amorphous Ge₉Se₈₄S₇ (at.%) by ML-r2SCAN+rVV10 (remark: a learned potential made the glass) => modulus of elasticity 11.8 GPa
amorphous Co₁₉Si₁₀B₄₀H₃₁ (at.%, 1.914 g/cc) by ML-r2SCAN+rVV10 (remark: a learned potential made the glass) => modulus of elasticity 123 GPa
amorphous W₆₂La₂₂Fe₁₆ (at.%) by ML-DFT-r2SCAN (remark: a learned potential made the glass; the modulus is about 15% above a fully relaxed glass's) => modulus of elasticity 86 GPa
amorphous Si₀.₇₇Te₀.₁₇Al₀.₀₆O₀.₆₂₄N₀.₈₉₈ by ML-r2SCAN+rVV10 (remark: a learned potential made the glass) => modulus of elasticity 151 GPa
amorphous (ZrO₂)₀.₈₈₈(SiO₂)₀.₀₉₂(Ta₂O₅)₀.₀₂ by ML-r2SCAN+rVV10 (remark: a learned potential made the glass) => modulus of elasticity 132 GPa
amorphous Sb₁₅Te₁₄Se₇₁ (at.%) by ML-r2SCAN+rVV10 (remark: a learned potential made the glass) => modulus of elasticity 16.2 GPa
amorphous (P₂O₅)₀.₅₅(Sc₂O₃)₀.₄(Ta₂O₅)₀.₀₅ by ML-r2SCAN+rVV10 (remark: a learned potential made the glass) => modulus of elasticity 70 GPa
amorphous Al₀.₅₂Ca₀.₃₅Si₀.₁₃O₁.₂₈₈N₀.₀₆₈ by ML-r2SCAN+rVV10 (remark: a learned potential made the glass) => modulus of elasticity 98 GPa
amorphous Si₀.₈₇Ta₀.₁₃O₀.₈₂₆N₀.₈₂₆ by ML-r2SCAN+rVV10 (remark: a learned potential made the glass) => modulus of elasticity 152 GPa
amorphous Ta₀.₅₄Ba₀.₂₈Al₀.₁₈O₁.₃₈₂N₀.₃₄₅ by ML-r2SCAN+rVV10 (remark: a learned potential made the glass) => modulus of elasticity 78 GPa
amorphous Ga5Sr16Te79 by ML-r2SCAN+rVV10 (remark: a learned potential made the glass) => modulus of elasticity 22.4 GPa
amorphous Si₆₆H₃₄ (2.464 g/cc) by ML-r2SCAN+rVV10 (remark: a learned potential made the glass) => modulus of elasticity 115 GPa